# Properties predicted by machine learning for possibly hypothetical materials (not first-principles results)

| formula | symmetry | case | theory | remark | result |
|---|---|---|---|---|---|
| WMoS4 | #35 | H_{i} defect | ML-r²SCAN+rVV10 with HSE06 band edges | further charges may be stable | transition level ε(0/−) measured from the VBM 1.23 eV |
| lithium chloride | #186 | - | ML-G0W0 with spin-orbit coupling | - | predicted bandgap 9.39 eV |
| a-Si0.97Zr0.03O0.18N1.21 | - | - | ML-r²SCAN+rVV10 | a learned potential made the glass | Young's modulus (Y) 236 GPa |
| two-layer TaNi2S2 slab | - | - | ML-r²SCAN+rVV10 | this method failed a lab check | separation energy per unit area 0.379 J/m^2 |
| AgSrCa2In4 | R-3m | - | ML-r²SCAN | - | ΔEf -0.46 eV/atom |
| a-Si0.64Al0.36O1.46N0.24 | - | - | ML-r²SCAN | a learned potential made the glass | predicted E_gap (incl. tail states) 3.95 eV |
| Ti6Co7Al16(110) | #139 | - | ML-r²SCAN | - | work function Φ 4.45 eV |
| CrCu3 | #62 | - | ML-r²SCAN | - | predicted bandgap 0.00 eV |
| a-Ge25As25Te18Se32 (at.%) | - | - | ML-r²SCAN+D3 | a learned potential made the glass | form. energy -0.02 eV/atom |
| Y16RhHf15O56 | R-3m | - | ML-HSE | - | optical dielectric constant 4.22 |
| PtSnO5 | #15 | - | ML-r²SCAN | without LO-TO splitting | highest Γ-point phonon frequency 786 1/cm |
| Hf3Ca3Cu2Au | I4mm | (109) surface | ML-r²SCAN | - | surface energy per unit area 1.08 J/m^2 |
| β-Ga2O3/β-Al0.75In0.5Ga0.75O3 heterostructure on a (−201) β-In0.5Ga1.5O3 substrate | - | - | an ML model of a dielectric-dependent hybrid+SOC | this method failed a lab check | conduction-band edge of β-Al0.75In0.5Ga0.75O3 above that of β-Ga2O3 0.42 eV |
| amorphous Si73C17H10 at 2.440 g/cm³ | - | - | ML-r²SCAN+rVV10 | a learned potential made the glass | Young's modulus (Y) 137 GPa |
| BaYAgTe3 | #63 | - | ML-r²SCAN and r²SCAN+rVV10 | - | optical dielectric constant 7.93 |
| La3CBi | Pnma | - | ML-GGA-PBEsol | - | bulk resistivity at room temperature 177 μΩ-cm |
| FrKNaBi | #164 | - | ML-r²SCAN+rVV10 | - | rigidity modulus 7.2 GPa |
| Ta | P63/mmc | dilute W solute | ML-r²SCAN | - | ΔH_sol (elemental solute reference) -0.02 eV |
| SrxPb1−xHfO3 (x = 0.5)/BaSnxTi1−xO3 (x = 0.25) heterostructure on a (001) KTaO3 substrate | - | - | an ML model of a dielectric-dependent hybrid+SOC | this method failed a lab check | valence-band edge of Sr0.5Pb0.5HfO3 above that of BaSn0.25Ti0.75O3 0.84 eV |
| Y4CuSe3 | #65 | - | ML-r²SCAN+rVV10 | - | rigidity modulus 39.6 GPa |
| a-SiO2–TiO2–TeO2–Al2O3 (33.7 mol% SiO2, 32.6 mol% TiO2, 25 mol% TeO2, 8.7 mol% Al2O3) | - | - | ML-r²SCAN | a learned potential made the glass | dielectric constant κ (static) 10.9 |
| CuAuSe4(10-1) | #13 | - | ML-r²SCAN+rVV10 | - | surface energy per unit area 0.44 J/m^2 |
| LaSi5(11-21) | #191 | - | ML-r²SCAN+rVV10 | - | work function Φ 4.02 eV |
| CaIn2F12 | #2 | - | ML-r²SCAN and r²SCAN+rVV10 | - | static dielectric constant κ 5.40 |
| AgCuCdSiS4 | #82 | Ga_{Si} defect, growth conditions giving the lowest defect formation energy | ML-r²SCAN with HSE06 band edges | further charges may be stable | formation energy with the Fermi level at midgap 0.29 eV |
| Ba2TiS5 | #62 | - | ML-r²SCAN | - | ΔEf -1.86 eV/atom |
| PdTiSe2 | #166 | - | ML-r²SCAN+rVV10 | - | ΔEf -0.84 eV/atom |
| V15Ge4(111) | #220 | - | ML-RPBE | - | RPBE-calculated hydrogen adsorption energy ΔE_H* -1.02 eV |
| Sb(01-12)–ML ZrSe2 interface | - | - | ML-r²SCAN+rVV10 | - | rigid work of separation 0.36 J/m^2 |
| Mn2Au(103)/Ba2NF(10-14) interface | - | - | ML-r²SCAN+rVV10 | this method failed a lab check | work of separation per unit area 1.32 J/m^2 |
| Ca(111) coating on ZnAl2O4(001) | - | - | ML-r²SCAN+rVV10 | this method failed a lab check | interface separation energy 1.49 J/m^2 |
| Y3Al10Ga5Rh3 | #123 | - | ML-r²SCAN | - | rigidity modulus 63 GPa |